Approximate values from a learned model for known or invented materials (not simulated directly):

We ran an ML model of the study of a defect (r²SCAN, against HSE06's band edges) on Ti replacing Bi in α-bismuth tantalate (remark: further charges may be stable) and found that its defect formation energy at mid-gap under the most favorable growth conditions is 1.35 eV.
We ran ML-r²SCAN with HSE06 band edges on Al replacing Ca in monoclinic AuBiPb2CaS5 (space group Cm) (in the growth limit that most favours this defect) (remark: further charges may be stable) and found that its formation energy with the Fermi level at midgap is 0.68 eV.
When Li replacing Zn in monoclinic Mo2ZnO7 (space group P2_1) is calculated with an ML model of the study of a defect (r²SCAN, against HSE06's band edges) (remark: further charges may be stable), the defect formation energy at mid-gap under the most favorable growth conditions is 0.78 eV.
When Tl vacancy in TlDyZnSe3 (space group Cmcm) (in the growth that favours it most) is calculated with ML-r²SCAN+rVV10 with HSE06 band edges (remark: further charges may be stable), the formation energy with the Fermi level at midgap is -0.28 eV.
When Br replacing S in tetragonal magnesium thiogallate (space group I-4) (in the growth limit that most favours this defect) is calculated with ML-r²SCAN with HSE06 band edges (remark: further charges may be stable), the formation energy with the Fermi level at midgap is 0.77 eV.
We ran an ML model of the study of a defect (r²SCAN, against HSE06's band edges) on Si replacing P in tetragonal zinc germanium phosphide (space group I-42d) (remark: further charges may be stable) and found that its defect formation energy at mid-gap under the most favorable growth conditions is 1.14 eV.
When a native O interstitial in monoclinic Cu2SrSiO4 (space group C2/m) (in the growth limit that most favours this defect) is calculated with ML-r²SCAN with HSE06 band edges (remark: further charges may be stable), the formation energy with the Fermi level at midgap is 0.92 eV.
When a native Zr interstitial in triclinic ZrTh3O8 (space group P1) (in the growth limit that most favours this defect) is calculated with ML-r²SCAN with HSE06 band edges (remark: further charges may be stable), the formation energy with the Fermi level at midgap is 0.65 eV.
When Na on the Sr site in hexagonal AlSr3Na3P4 (space group P6_3mc) (in the growth limit that most favours this defect) is calculated with ML-r²SCAN+rVV10 with HSE06 band edges (remark: further charges may be stable), the formation energy with the Fermi level at midgap is 0.47 eV.
When the N interstitial in tetragonal Bi2OS2 (space group P4/nmm) (in the growth limit that most favours this defect) is calculated with ML-r²SCAN+rVV10 with HSE06 band edges (remark: further charges may be stable), the formation energy with the Fermi level at midgap is 3.55 eV.
We ran an ML model of the study of a defect (r²SCAN, against HSE06's band edges) on the H interstitial in monoclinic ZnBa2O3 (space group C2/c) (remark: further charges may be stable) and found that its defect formation energy at mid-gap under the most favorable growth conditions is 0.88 eV.
We ran an ML model of the study of a defect (r²SCAN, against HSE06's band edges) on the Ni interstitial in monoclinic Y2Ra2O5 (space group C2/m) (remark: further charges may be stable) and found that its defect formation energy at mid-gap under the most favorable growth conditions is 1.91 eV.
When the H interstitial in monoclinic Mo2Zn3O9 (space group P2_1/m) is calculated with an ML model of the study of a defect (r²SCAN, against HSE06's band edges, with one trapped carrier's self-interaction removed) (remark: further charges may be stable), the defect formation energy at mid-gap under the most favorable growth conditions is 0.54 eV.
When interstitial H in MgGa2O4 (space group Fd-3m) is calculated with an ML model of the study of a defect (r²SCAN, against HSE06's band edges) (remark: further charges may be stable), the defect formation energy at mid-gap under the most favorable growth conditions is 0.93 eV.
We ran ML-r²SCAN with HSE06 band edges on a native O interstitial in triclinic indium vanadate (space group P-1) (in the growth limit that most favours this defect) (remark: further charges may be stable) and found that its formation energy with the Fermi level at midgap is 2.53 eV.
When C replacing O in fergusonite samarium niobate (in the growth limit that most favours this defect) is calculated with ML-r²SCAN with HSE06 band edges (remark: further charges may be stable), the formation energy with the Fermi level at midgap is 3.36 eV.